Machine-learning estimates, not calculations

With ML-predicted r²SCAN+rVV10, we obtain for Ga(010) on a rhenium diboride-type ReB₂(10−10) substrate (remark: this method has passed no lab check, and failed one on pairs that react) a work of separation (WoS) of 3.13 J m-2.
With ML-predicted r²SCAN+rVV10, we obtain for P-62m Pd2Si(10-10) on P63/mmc Tc(10-11) a work of interfacial separation of 4.37 J m-2.
With ML-predicted r²SCAN+rVV10, we obtain for a trigonal Si₃N₄(10-10)/B2 TlCl(110) stack a work of interfacial separation of 1.6 J m-2.
Calculations on a tetragonal Ni₃P(101)/hexagonal LaZn₅(0001) stack with ML-predicted r²SCAN+rVV10 yield a work of interfacial separation of 3.01 J m-2.
With ML-predicted r²SCAN+rVV10, we obtain for I4/mcm W5Si3(100) on Fm-3m Pd(100) a work of interfacial separation of 4.14 J m-2.
Calculations on a hexagonal Nb₃S₄(10-10)/rhombohedral CaCN₂(11-20) stack with ML-predicted r²SCAN+rVV10 (remark: this method failed a lab check: work of separation) yield a work of interfacial separation of 1.06 J m-2.
With ML-predicted r²SCAN+rVV10, we obtain for R3m Sb2TeSe2(0001) on R-3m CsICl2(01-12) a work of interfacial separation of 0.16 J m-2.
With ML-predicted r²SCAN+rVV10, we obtain for a CuAu-type NbIr(110)/antifluorite Na₂O(111) stack (remark: this method failed a lab check: work of separation) a work of interfacial separation of 1.37 J m-2.
Calculations on a hexagonal YGa₂(0001)/α-BaCu₂Se₂(100) stack with ML-predicted r²SCAN+rVV10 (remark: this method failed a lab check: work of separation) yield a work of interfacial separation of 2.67 J m-2.
Calculations on F-43m GaP(100) on I-42m Cu2HgGeS4(001) with ML-predicted r²SCAN+rVV10 yield a work of interfacial separation of 1.31 J m-2.
Calculations on a tetragonal Mn₂Au(110)/tetragonal BaCu₂O₂(001) stack with ML-predicted r²SCAN+rVV10 (remark: this method failed a lab check: work of separation) yield a work of interfacial separation of 1.24 J m-2.
Calculations on an orthorhombic FeAl₆(001)/rhombohedral Ga₂O₃(10-11) stack with ML-predicted r²SCAN+rVV10 (remark: this method failed a lab check: work of separation) yield a work of interfacial separation of 2.73 J m-2.